# Estimates from a network trained on simulations

| compound | theory | remark | result |
|---|---|---|---|
| Al0.25Ga0.75P/In0.25Al0.75As0.5P0.5 on Al0.3125Ga0.6875P(001) | ML-HSE06 with spin–orbit coupling | this method failed a lab check | conduction band discontinuity ΔE_c (positive if higher in In0.25Al0.75As0.5P0.5) -0.36 eV |
| Ga0.4375In0.5625As/Al0.5625In0.4375As heterojunction, coherently strained to (001)-oriented GaAs0.8125P0.1875 | ML-HSE06 with spin–orbit coupling | this method failed a lab check | conduction band discontinuity ΔE_c (positive if higher in In0.4375Al0.5625As) 0.55 eV |
| Ga0.5Al0.5As/AlAs heterojunction, coherently strained to (001)-oriented AlP0.625Sb0.375 | ML-HSE06 with spin–orbit coupling | this method failed a lab check | conduction band discontinuity ΔE_c (positive if higher in AlAs) -0.23 eV |
| In0.25Ga0.75As0.1875Sb0.8125/GaAs0.3125Sb0.6875 on GaSb(001) | ML-HSE06 with spin–orbit coupling | this method failed a lab check | conduction band discontinuity ΔE_c (positive if higher in GaAs0.3125Sb0.6875) -0.04 eV |
| AlP/In0.375Al0.625As0.625Sb0.375 heterojunction, coherently strained to (001)-oriented Al0.1875Ga0.8125Sb | ML-HSE06 with spin–orbit coupling | this method failed a lab check | conduction band discontinuity ΔE_c (positive if higher in In0.375Al0.625As0.625Sb0.375) 0.53 eV |
| Si/Si0.65625Ge0.21875Sn0.125 heterojunction, coherently strained to (001)-oriented Si0.25Ge0.75 | ML-HSE06 with spin–orbit coupling | this method failed a lab check | conduction band discontinuity ΔE_c (positive if higher in Si0.65625Ge0.21875Sn0.125) 0.45 eV |
| Si0.3125Ge0.6875/Si0.75Ge0.25 on Si0.75Ge0.25(001) | ML-HSE06 with spin–orbit coupling | this method failed a lab check | conduction band discontinuity ΔE_c (positive if higher in Si0.75Ge0.25) -0.20 eV |
| AlP/Al0.25Ga0.75As0.5625Sb0.4375 heterojunction, coherently strained to (110)-oriented GaAs | ML-HSE06 with spin–orbit coupling | this method failed a lab check | conduction band discontinuity ΔE_c (positive if higher in Al0.25Ga0.75As0.5625Sb0.4375) 0.35 eV |
| In0.75Ga0.25As0.6875P0.3125/In0.5Ga0.5As0.8125P0.1875 heterojunction, coherently strained to (001)-oriented In0.875Ga0.125As | ML-HSE06 with spin–orbit coupling | this method failed a lab check | conduction band discontinuity ΔE_c (positive if higher in In0.5Ga0.5As0.8125P0.1875) 0.04 eV |
| In0.25Ga0.75As0.1875Sb0.8125/Hg0.5625Cd0.4375Se0.9375Te0.0625 heterojunction, coherently strained to (001)-oriented GaSb | ML-HSE06 with spin–orbit coupling | this method failed a lab check | conduction band discontinuity ΔE_c (positive if higher in Hg0.5625Cd0.4375Se0.9375Te0.0625) -0.77 eV |
| Ge0.53125Si0.46875/Ge heterojunction, coherently strained to (110)-oriented Si | ML-HSE06 with spin–orbit coupling | this method failed a lab check | conduction band discontinuity ΔE_c (positive if higher in Ge) 0.02 eV |
| AlSb/Al0.3125Ga0.6875As0.125Sb0.875 on InP(110) | ML-HSE06 with spin–orbit coupling | this method failed a lab check | conduction band discontinuity ΔE_c (positive if higher in Al0.3125Ga0.6875As0.125Sb0.875) 0.12 eV |